Surrogate-model predictions for known or invented materials (not first-principles results):

Q: What does ML-DFT (r2SCAN) give for tetragonal Li2Ti2AlIrSi2 [No. 115]?
A: The effective mass (holes) is 1.0 m_0.

Task: estimate the ML-DFT (r2SCAN) result for tetragonal RhNbO4 [No. 109].
Answer: effective mass (holes) 2.0 m_0